{"formula": "tetragonal Ga1 In5 La2 Mg5", "sg": "I4mm", "xc": "ML-DFT (r2SCAN)", "plasma frequency [eV]": 3.61}
{"formula": "non-crystalline Ga4S18Sb5Se73", "xc": "ML-r²SCAN+D3", "remark": "a learned potential made the glass", "formation energy [eV/atom]": 0.02}